Estimated by a model fitted to DFT

According to ML-predicted HSE06, a defect pair of zirconium-site iron and zirconium-site niobium in monoclinic zirconium(IV) oxide in P2_1/c has an association energy ((Fe_Zr–Nb_Zr)× formed from Fe_Zr′ + Nb_Zr•, > 0 is attractive) of 0.26 eV.
At the ML-estimated HSE06 level, a defect pair of titanium-site silicon and titanium-site yttrium in anatase titanium(IV) oxide shows an association energy (EF at the CBM, > 0 is attractive) of 0.16 eV.
At the ML-HSE06 level, a defect pair of aluminum-site indium and aluminum-site tin in theta-aluminum(III) oxide shows an association energy ((In_Al–Sn_Al)′ formed from In_Al× + Sn_Al′, > 0 is attractive) of 0.17 eV.
At the ML-predicted HSE06 level, a defect pair of hafnium-site sodium and a vacant oxygen site in o-hafnium(IV) oxide in Pca2_1 shows an association energy (EF at the CBM, > 0 is attractive) of -0.43 eV.
According to estimated HSE06, a defect pair of indium-site antimony and indium-site tantalum in bixbyite diindium trioxide has an association energy ((Sb_In–Ta_In)•••• formed from Sb_In•• + Ta_In••, > 0 is attractive) of -1.22 eV.
At the estimated HSE06 level, a defect pair of oxygen-site selenium and oxygen-site tellurium in rutile germanium(IV) oxide in P4_2/mnm shows an association energy (EF at the VBM, > 0 is attractive) of -0.62 eV.
According to ML-predicted HSE06, a defect pair of gallium-site molybdenum and gallium-site molybdenum in β-gallium sesquioxide in C2/m has an association energy ((Mo_Ga–Mo_Ga)••• formed from Mo_Ga• + Mo_Ga••, > 0 is attractive) of -0.65 eV.
At the ML-HSE06 level, Ge on Ga's site next to interstitial Cu in wurtzite GaN in P63mc shows an association energy ((Ge_Ga–Cu_i)× formed from Ge_Ga• + Cu_i′, > 0 is attractive) of 0.78 eV.